Estimated by a model fitted to DFT

| Crystal | Theory | Remark | Work of separation [J/m²] |
|---|---|---|---|
| I4/mcm Mo2B(101) on I4/mmm BaO2(001) | surrogate r2SCAN+rVV10 | this method failed a lab check: work of separation | 4.29 |
| P-6m2 TaN(10-10) on I-4 ZnIn2Se4(100) | surrogate r2SCAN+rVV10 | this method failed a lab check: work of separation | 0.27 |
| sulvanite-type Cu3VSe4 (100)/PbFCl-type CaHBr (001) | surrogate r2SCAN+rVV10 | - | 0.45 |
| P4/mmm MnPt(001) on Pnma PdSi(101) | surrogate r2SCAN+rVV10 | - | 3.28 |
| hexagonal Ti2GaC (0001)/fcc Pt (110) | surrogate r2SCAN+rVV10 | - | 6.06 |
| Fd-3m LaRu2(111) on Fd-3m LaNi2(111) | surrogate r2SCAN+rVV10 | - | 3.28 |
| cubic KCl (100)/orthorhombic Ba3P4 (100) | surrogate r2SCAN+rVV10 | - | 0.28 |
| interface between Al3Sc (111) and MnP-structured NiGe (011) | surrogate r2SCAN+rVV10 | this method has passed no lab check, and failed one on pairs that react | 2.36 |
| Fm-3m Co2FeAl(110) on P4mm PbTiO3(210) | surrogate r2SCAN+rVV10 | this method failed a lab check: work of separation | 1.65 |
| hexagonal WC (10-11)/rhombohedral Sb (0001) | surrogate r2SCAN+rVV10 | - | 1.83 |
| tetragonal CdZnTe2 (100) [zincblende (110)]/orthorhombic Bi2SiO5 (110) | surrogate r2SCAN+rVV10 | - | 0.36 |
| I-4 Zr3Te(110) on Fm-3m Al(110) | surrogate r2SCAN+rVV10 | - | 3.9 |
| hexagonal Be (10-10)/rock-salt KF (100) | surrogate r2SCAN+rVV10 | this method failed a lab check: work of separation | 0.64 |
| Fm-3m Li2Se(110) on C2/m Ga2O3(100) | surrogate r2SCAN+rVV10 | - | 0.67 |
| P-4m2 Si3Ge(110) [diamond structure (100)] on P63mc ZnO(11-20) | surrogate r2SCAN+rVV10 | - | 1.94 |
| monoclinic TiO (20-1)/cubic PbS (110) | surrogate r2SCAN+rVV10 | this method failed a lab check: work of separation | 1.34 |